Surrogate-model predictions

estimated HSE06 gives a Cl_Si substitution next to a Ga atom occupying a Si site in 4H-SiC a binding energy for all-neutral constituents of 2.64 eV.
ML-estimated HSE06 gives a nearest-neighbor pair of an indium atom occupying a silicon site and carbon on the silicon site in β-Si3N4 (P63/m) (remark: shallow levels aren't counted) a transition level above valence band (+1/0) of 0.17 eV.
estimated HSE06 predicts that Sc substituting for Ga adjacent to one Hf atom in place of a host Ga atom in monoclinic Ga2O3 has a binding energy (attraction positive) for Hf_Ga(+1) + Sc_Ga(0) → Hf_Ga–Sc_Ga(+1) of 0.09 eV.
ML-predicted HSE06 predicts that a vacancy of Ge next to interstitial Cu in zinc-blende SiGe (an ordered alloy) has a binding energy (positive if they attract) (Fermi level at the conduction band's bottom) of 2.14 eV.
ML-predicted HSE06 predicts that the C_i-H_i pair in zinc-blende GaAs (F-43m) (remark: shallow levels aren't counted) has a location of ε(0/-1) above the valence band edge of 0.99 eV.
ML-HSE06 gives the C_O-Mn_i pair in bixbyite In2O3 (remark: shallow levels aren't counted) a E_C − ε(+4/+3) of 0.91 eV.
ML-r2SCAN gives N on interstitial sites in charge state +1 in ZrO2 (monoclinic) a hopping barrier for long-range diffusion of 2.45 eV.
ML-r2SCAN gives Se hopping via vacancies in Al2O3 (R-3c) (corundum, on O's site, paired with a vacancy of O, charge 0) a migration energy of 4.96 eV.
ML-predicted HSE06 gives a missing O atom beside Te at an O site in polar orthorhombic HfO2 a pair binding energy at total charge +4 of 0.88 eV.
ML-predicted HSE06 gives N in place of one O atom paired with Na in place of one Hf atom in hafnon (HfSiO4) (remark: shallow levels aren't counted) a ε(+2/+1) − E_V of 1.3 eV.
ML-predicted HSE06 gives substitutional selenium on the silicon sublattice paired with a cobalt atom at an interstitial site in Si-I a pair binding energy (Se_Si(+1) + Co_i(+1) → Se_Si–Co_i(+2)) of -0.22 eV.
surrogate HSE06 gives S occupying one O site adjacent to the Si_La substitutional defect in hexagonal La2O3 (P-3m1) a binding energy (positive if they attract) (between neutral defects) of 0.95 eV.
ML-r2SCAN predicts that Ti on interstitial sites in the 0 charge state in WSe2 (bulk 2H) has a diffusion barrier of 1.54 eV.
ML-estimated HSE06 gives S substituting for O next to an extra, interstitial Ni atom in orthorhombic Si2N2O a binding energy (positive if they attract) (between neutral defects) of 0.58 eV.
ML-estimated HSE06 predicts that a Ni interstitial beside Zr at an Al site in wurtzite AlN has a complex binding energy, Zr_Al(+1) + Ni_i(0) → Zr_Al–Ni_i(+1) of 0.4 eV.
ML-r2SCAN predicts that vacancy-mediated Mo diffusion in BAs (F-43m) (zinc-blende, on B's site, paired with a vacancy of B, charge -1) has a diffusion barrier of 3.5 eV.
ML-estimated HSE06 predicts that the nearest-neighbour pair of substitutional Re on the In site and the P vacancy in ZB InP (remark: shallow levels aren't counted) has a +3/+2 thermodynamic level (from VBM) of 0.02 eV.
surrogate HSE06 gives a nearest-neighbor pair of a V_Zr vacancy and a Zn atom occupying a Zr site in HfZrO4 (Pc) (an ordered alloy) (remark: shallow levels aren't counted) a E_C − ε(-1/-2) of 4.09 eV.
ML-predicted HSE06 predicts that Ag on Sn's site next to K on Sn's site in alpha-SnO (P4/nmm) has a binding energy for all-neutral constituents of 0.49 eV.
surrogate HSE06 gives Hf on Si's site next to O on Si's site in low quartz (SiO2) an energy gain upon Hf_Si(0) + O_Si(-2) → Hf_Si–O_Si(-2) of 1.58 eV.
surrogate r2SCAN gives migration of interstitial Co in InGaAs2 (P-4m2) (ordered zinc-blende, charge 0) a kinetic barrier to long-range diffusion of 0.26 eV.
ML-HSE06 predicts that substitutional carbon on the gallium sublattice next to calcium replacing a gallium atom in wurtzite GaN (P63mc) has a neutral binding energy of 3.88 eV.
ML-predicted r2SCAN gives interstitially diffusing Ta with charge +2 in ZnS (F-43m) (zinc-blende) a hopping barrier for long-range diffusion of 1.11 eV.
estimated HSE06 predicts that Nb_Mg with a neighbouring V_Mg in the -1 charge state in MgO (rock-salt) has a kinetic barrier to long-range diffusion of 3.19 eV.